Estimated by a model fitted to DFT

BeO (P6₃mc), arsenic diffusing interstitially, wurtzite, q = 0 by surrogate HSE06 hybrid DFT => migration barrier 1.17 eV
Ge (Fd-3m), gold diffusing interstitially, diamond-cubic, q = +1 by surrogate r2SCAN meta-GGA => migration barrier 0.18 eV
Si (Fd-3m), zirconium diffusing interstitially, diamond-cubic, q = +4 by ML-predicted r2SCAN meta-GGA => migration barrier 1.71 eV
Cu₂O (Pn-3m), nickel diffusing interstitially, cuprite, q = +2 by ML-r2SCAN meta-GGA => migration barrier 0.78 eV
ZrO2 (P42/nmc), Ta migration by the interstitial mechanism, tetragonal, charge +5 by surrogate HSE06 hybrid DFT => migration barrier 2.43 eV
BN (P6₃/mmc), copper diffusing interstitially, hexagonal, q = -1 by surrogate r2SCAN meta-GGA => migration barrier 0.12 eV
TiSi₂ (Fddd), silicon-vacancy-assisted migration of silicon-site niobium, C54 by ML-r2SCAN meta-GGA => migration barrier 1.75 eV
LiTaO₃ (R3c), palladium diffusing interstitially, rhombohedral, q = +2 by ML-predicted r2SCAN meta-GGA => migration barrier 1.84 eV
SiO2 (P3221), Nb migration by the interstitial mechanism, α-quartz, charge +5 by ML-predicted r2SCAN meta-GGA => migration barrier 1.26 eV
AlN (P6₃mc), nitrogen-vacancy-assisted migration of nitrogen-site chlorine, wurtzite, q = +3 by ML-estimated r2SCAN meta-GGA => migration barrier 4.5 eV
CaF₂ (Fm-3m), chromium diffusing interstitially, fluorite-type, q = 0 by ML-HSE06 hybrid DFT => migration barrier 1.23 eV
SiGe (F-43m), vanadium migration by the interstitial mechanism, ordered zinc-blende, charge 0 by surrogate HSE06 hybrid DFT => migration barrier 1.5 eV
SiC (F-43m), carbon-vacancy-assisted migration of carbon-site tungsten, 3C, q = -2 by surrogate HSE06 hybrid DFT => migration barrier 4.42 eV
In2O3 (Ia-3), Ta migration by the interstitial mechanism, bixbyite, charge +2 by ML-predicted r2SCAN meta-GGA => migration barrier 1.65 eV
GaAs (F-43m), Si migration by the vacancy mechanism, zinc-blende, on As's site, paired with a vacancy of As, charge 0 by ML-HSE06 hybrid DFT => migration barrier 2.59 eV
ZnTe (F-43m), zinc-vacancy-assisted migration of zinc-site tungsten, zinc-blende, q = -1 by ML-HSE06 hybrid DFT => migration barrier 1.81 eV